Estimates, from a fitted model

Columns: ML-estimated heat of formation [eV/atom]; ML-estimated Debye temperature [K]; ML-estimated modulus of compression [GPa]; ML-estimated rigidity modulus [GPa]
InLuO3 [No. 167], -2.89 400 168 69
F3O, -0.14 160 5.1 4.05
In5NSr6, -0.55 200 34.8 20.8
F4FeLi [No. 63], -2.76 460 57 33.9
Cl4Sn, -1.07 130 8.1 4.60
Mo3O26Re4Sr3, -2.08 270 38.3 23.0
S4SmV, -1.43 270 57 22.4
As4DyEu8KO4, -2.21 250 65 37.3
Cl6Cs2LaLi, -2.51 190 21.0 10.4
PdZn13, -0.16 320 91 39.7
H2Na2O5S, -1.72 390 31.8 15.9
Cl2INaO2, -0.94 190 17.2 8.7
As6Co2Er4O33V4, -2.29 400 92 43.0
Pt2Sb, -0.36 200 178 38.3
C2Ru3, 0.12 520 321 134
Br17Cr2Pd2Rb7, -1.42 130 14.5 7.2